Output of a DFT surrogate for real and hypothetical materials (not calculations):

ML-DFT (r2SCAN) gives AgSeO3·2H2O (P212121, No. 19) (remark: without LO-TO splitting) a highest Γ-point phonon frequency of 3703 1/cm.
ML-DFT (r2SCAN) predicts that the (20-1) surface of C16H12N8Zn (C2/c) has an ionisation energy of 6.33 eV.
ML-DFT (r2SCAN) gives LaSi2 (Fddd, No. 70) a bulk modulus B of 78 GPa.
ML-r²SCAN+U predicts that B6MgO18Pb2Pt3 (R-3, No. 148) has a valence-band hole effective mass of 3.4 m_e.
ML-HSE06+SOC predicts that the Si1−xGex (x = 0.40625)/Si interface (substrate: InP(001)) (remark: this method failed a lab check) has a ΔEc (Si relative to Si0.59375Ge0.40625) of -0.21 eV.
ML-DFT (r2SCAN) gives N in W at 600 K a ΔG_seg (bulk → GB) of -2.84 eV.
ML-DFT (r2SCAN) gives MoIrGa (F-43m) an average linear thermal expansion coefficient at 300 K of 6.0 ppm/°C.
ML-DFT (r2SCAN) gives BeNa2Se4Si (I-4, No. 82) a me* of 0.61 m_e.
ML-r²SCAN with HSE06 band edges predicts that a Pd2As contact on c-BN(110) (remark: this method failed a lab check) has an n-type SBH of 2.82 eV.
ML-DFT (r2SCAN) gives Fe5Mn (Cmmm, No. 65) a plasma energy of 5.25 eV.
ML-r²SCAN+rVV10 with HSE06 band edges gives the bcc Mo(100)/rhombohedral MgCN2(01-12) interface (remark: this method failed a lab check) an n-type SBH of 1.71 eV.
ML-DFT (r2SCAN) gives a-Si21.5Hf7.8Al4.8O65.9 (remark: a learned potential made the glass) a dielectric constant κ (static) of 6.28.
ML-DFT (r2SCAN) gives IrO2 on AlGaAs2(001) an areal energy density of the interface of -4.16 J/m^2.
ML-r²SCANh gives BiGaO3 (R3c, No. 161) a static εr of 39.9.
ML-DFT (r2SCAN) gives GaO8P2Ta (Cmmm, No. 65) (remark: without LO-TO splitting) a highest Γ-point phonon frequency of 1153 1/cm.
ML-r²SCAN+rVV10 gives a-Zn18.8Al17.5La7.4O56.2 (remark: a learned potential made the glass) a Young's modulus of 97 GPa.
an ML model of a dielectric-dependent hybrid+SOC gives the NaNbO3/SrSnxTi1−xO3 (x = 0.25) interface (substrate: SrTiO3(001)) (remark: this method failed a lab check) a ΔEv (NaNbO3 relative to SrSn0.25Ti0.75O3) of -0.10 eV.
ML-DFT (r2SCAN) predicts that the (120) surface of TiCuSn (P-4) has a surface energy per unit area of 1.40 J/m^2.
ML-DFT (r2SCAN) gives the AgCs2Se4Ta(012) surface (Fddd, No. 70) a surface energy per unit area of 0.13 J/m^2.
ML-DFT (r2SCAN) predicts that amorphous niobium-lithium-germanium (25 at.% Nb, 14 at.% Li and 61 at.% Ge) (remark: a learned potential made the glass) has a density (d) of 6.13 g/cm³.
ML-DFT (r2SCAN) predicts that a Ni3Sb contact on AlGaSb2(001) has an areal energy density of the interface of 0.51 J/m^2.
ML-DFT (r2SCAN) predicts that the (01-12) surface of Hf2In4C5 (R-3m) has a surface energy per unit area of 0.97 J/m^2.
ML-r²SCAN+rVV10 gives Na2Pa4Pu7Se22Tl9 (C2/m, No. 12) a plasma energy of 0.40 eV.
ML-DFT (r2SCAN) gives the CaZn3(111) surface (Pm-3m, No. 221) a work function Φ of 3.13 eV.
ML-DFT (r2SCAN) predicts that amorphous Ta53Ti30Si17 (remark: a learned potential made the glass; the modulus is about 15% above a fully relaxed glass's) has a Young's modulus of 147 GPa.
ML-DFT (r2SCAN) gives a V3Ti electrode on amorphous HfO2 (remark: a learned potential made the glass; this method failed a lab check) an effective workfunction Φ_eff of 3.67 eV.
ML-r²SCAN+rVV10 gives the single-layer PtSe2/Sn(101) interface an unrelaxed separation energy per unit area of 0.48 J/m^2.
ML-r²SCAN+rVV10 predicts that MnCuZnP2 (Pm) has a bulk modulus B of 86 GPa.
ML-r²SCAN+rVV10 with HSE06 band edges gives Ag replacing Li (Ag_Li) in Li2SnSrTe4 (P21, No. 4) (under the most favorable growth conditions for the defect) (remark: further charges may be stable) a formation energy (EF = Eg/2) of 0.07 eV.
ML-hybrid DFT (HSE06) gives BaYCuS3 (P21/m) an optical dielectric constant of 5.40.
ML-hybrid DFT (HSE06) gives Ag2BInSe4 (I-4, No. 82) an optical dielectric constant of 7.28.
ML-DFT (r2SCAN) predicts that Ga2GeNiO6 (C2/c, No. 15) has a me* of 0.30 m_e.